At the ML-r²SCAN+rVV10 level, Cd[B(OH)4]2·2H2O [P2/c] shows an average electron effective mass of 0.55 mₑ. At the ML-r²SCAN+rVV10 level, Rb2BeHfTe4 [Fddd] shows an average electron effective mass of 1.00 mₑ. At the ML-r²SCAN+rVV10 level, TlBaSBr [R3m, rhombohedral] shows an average electron effective mass of 0.78 mₑ. At the ML-r²SCAN+rVV10 level, RbNaHg2I6 [R3, rhombohedral] shows an average electron effective mass of 0.44 mₑ. According to ML-r²SCAN+rVV10, Sr2UHSe2Br2Cl [P21/c] has an average electron effective mass of 12.0 mₑ. According to ML-r2SCAN, PtSiO4 [P-62m, hexagonal] has an average electron effective mass of 1.90 mₑ. According to ML-r²SCAN+rVV10, CaTh4Hg3N8 [P2_1/c, monoclinic] has an average electron effective mass of 0.69 mₑ. According to ML-r²SCAN+rVV10, AgCuHgZnBr6 [C2, monoclinic] has an average electron effective mass of 0.36 mₑ. At the ML-r²SCAN+rVV10 level, Rb2MgBr3Cl [Immm, orthorhombic] shows an average electron effective mass of 0.38 mₑ. At the ML-r²SCAN+rVV10 level, Rb2BaSrCl6 [P2_1/c, monoclinic] shows an average electron effective mass of 0.46 mₑ. According to ML-r²SCAN+rVV10, SrTbAgS3 [P-1, triclinic] has an average electron effective mass of 0.59 mₑ. At the ML-r2SCAN level, RbNaTiF6 [P312, trigonal] shows an average electron effective mass of 48 mₑ. According to ML-r²SCAN+rVV10, C2H4N4S [P21/c] has an average electron effective mass of 4.9 mₑ. According to ML-r2SCAN, AcTlTcPdF14 [P-31m, trigonal] has an average electron effective mass of 8.0 mₑ. According to ML-r²SCAN+U, Ba3MnTa4O15 [P4/mbm, tetragonal] has an average electron effective mass of 0.86 mₑ. At the ML-r²SCAN+rVV10 level, SrSn2S4 [Pnma, orthorhombic] shows an average electron effective mass of 0.79 mₑ.